Surrogate-model predictions

F-43m InP(110) on Pbam Pb3O4(100) | estimated r2SCAN+rVV10 | work of separation: 1.43 J/m²
Pm-3m ScPt3(100) on Fm-3m MgS(100) | estimated r2SCAN+rVV10 (remark: this method failed a lab check: work of separation) | work of separation: 1.36 J/m²
Cd(10-10)/Ta5B6(111) | estimated r2SCAN+rVV10 | work of separation: 2.54 J/m²
FeSn(20-21)/Cu2CdSiSe4(010) | estimated r2SCAN+rVV10 (remark: this method failed a lab check: work of separation) | work of separation: 0.82 J/m²
Ce(001)/SrMoO4(001) | estimated r2SCAN+rVV10 (remark: this method failed a lab check: a work of adhesion's change between two substrates) | work of separation: 1.39 J/m²
Pb3O4(100)/ScAlN2(110) [wurtzite (10-10)] | estimated r2SCAN+rVV10 | work of separation: 1.73 J/m²
PtGe(001)/KSmS2(10-14) | estimated r2SCAN+rVV10 (remark: this method failed a lab check: work of separation) | work of separation: 0.74 J/m²
NiAl(110)/YVO4(110) | estimated r2SCAN+rVV10 (remark: this method failed a lab check: a work of adhesion's change between two substrates) | work of separation: 0.8 J/m²